Estimates, from a fitted model

Actually the ML-estimated fundamental band gap of In2Na2S6Sn is 4.02 eV.
Actually the ML-estimated fundamental band gap of Sr0.8Ba0.2PrAuS3 is 1.95 eV.
Actually the ML-estimated fundamental band gap of Nd0.89Ba0.11MnO3 is 1.46 eV.
Actually the ML-estimated fundamental band gap of Zn0.932Hg0.019Cu0.0141S is 2.98 eV.